## Se4SnSrZn (Pnnm, orthorhombic)
ML-DFT (r2SCAN) results
effective hole mass: 0.93 m0

## Cr2AlC(0001) contact on BaNiF6(11-20)
ML-r2SCAN+rVV10 with HSE06 band edges results
remark: this method failed a lab check
electron Schottky barrier: 0.58 eV